None of the values below was calculated or measured; each is a machine-learned estimate of what the named method would yield. Some random noise has been added.

Turning to Ag(111) bonded to Ta-ended aluminium diboride-type TaB2(0001) with F at 8.7 atoms per nm² in between (remark: not checked against measurements), the estimated r2SCAN separation energy per unit area (after relaxation, impurity kept on the side that minimizes the energy) amounts to about 0.6 J/m².
At the estimated r2SCAN level, the bulk-to-interface segregation energy for the Ta_i defect in the interfacial region of Zr (hcp)/Si(111) (remark: an idealized interface) is about -2.6 eV.
The estimated HSE06 number for the binding energy (separated minus paired, all defects neutral) of Se on the N sublattice and the P_N substitutional defect in adjacent positions in the AlN lattice is about 0.91 eV.
In this work, the energy of segregation (dopant at the optimal interface site minus dopant in the semiconductor) for an extra Sc atom between lattice sites at the interface of amorphous Al2Mg2O5 on Si(001) (remark: an idealized interface; a learned potential made the glass) at the estimated r2SCAN level is -1.7 eV.
Modelling α-silicon nitride-type Si3N4(0001) covered first with C at 0.56 monolayer coverage and then with Ir(111) (remark: this method failed its lab check) with estimated r2SCAN+rVV10, one finds that the relaxed interfacial work of separation is 1.93 J/m2.
Modelling the Cu(111)-on-B-ended ZrB2(0001) (aluminium diboride structure) interface carrying 0.17 ML of O (remark: not checked against measurements) with estimated r2SCAN, one finds that the film-substrate work of separation (including relaxation, with the impurity remaining on the surface where it is more stable) is about 2.5 J/m2.
Density functional theory with estimated r2SCAN puts the segregation energy (best interface site versus semiconductor bulk, negative values favour pile-up) for Ti at an interstitial site at the plane of contact between Co and Si(001) (remark: an idealized interface) at about -1.2 eV.
